Estimates for ideal, clean interfaces

When rhombohedral MgTiO3(01-12)/monoclinic ZrS3(001) is calculated with ML-estimated r2SCAN+rVV10, the ideal work of separation is 0.39 J/m^2.
We ran ML-estimated r2SCAN+rVV10 on tetragonal AlGaAs2(001) [zincblende (100)]/tetragonal Sr3Ti2O7(001) and found that its ideal work of separation is 1.18 J/m^2.
When cubic NaCl(110)/hexagonal CrSi2(10-10) is calculated with ML-estimated r2SCAN+rVV10, the ideal work of separation is 0.72 J/m^2.
We ran ML-estimated r2SCAN+rVV10 on tetragonal TaO2(101)/rhombohedral La4Ti3O12(0001) (remark: this method failed a lab check: work of separation) and found that its ideal work of separation is 1.43 J/m^2.
We ran ML-estimated r2SCAN+rVV10 on Cmcm Hf3AlN(001) on Fm-3m HfC(100) and found that its ideal work of separation is 2.93 J/m^2.
We ran ML-estimated r2SCAN+rVV10 on Pbcn V2C(010) on Cmcm ScGe(010) and found that its ideal work of separation is 2.96 J/m^2.
When cubic Pd(110)/rhombohedral Ni3C(01-12) is calculated with ML-estimated r2SCAN+rVV10, the ideal work of separation is 3.86 J/m^2.
When hexagonal Nb2AlC(10-10)/tetragonal NbTe4(110) is calculated with ML-estimated r2SCAN+rVV10, the ideal work of separation is 1.19 J/m^2.
When hexagonal ThNi2(0001)/hexagonal V2GaC(0001) is calculated with ML-estimated r2SCAN+rVV10, the ideal work of separation is 5.15 J/m^2.
We ran ML-estimated r2SCAN+rVV10 on Pnma TiSi(110) on Cmcm ZrGe2(001) and found that its ideal work of separation is 2.08 J/m^2.
We ran ML-estimated r2SCAN+rVV10 on tetragonal V3B2(201)/cubic SrTl(100) and found that its ideal work of separation is 2.12 J/m^2.
When hexagonal Mg(10-10)/orthorhombic ZrPtGe(001) is calculated with ML-estimated r2SCAN+rVV10, the ideal work of separation is 2.76 J/m^2.